Machine-learning estimates, not calculations

| crystal | theory | remark | separation work [J/m2] |
|---|---|---|---|
| P63/mmc PtSn(10-10) on P63/mcm Hf5Si3(10-10) | ML-predicted r2SCAN+rVV10 | - | 3.17 |
| Pbam Ru5Si3(010) on P-3m1 Rb2PtC2(10-10) | ML-predicted r2SCAN+rVV10 | this method failed a lab check: work of separation | 0.75 |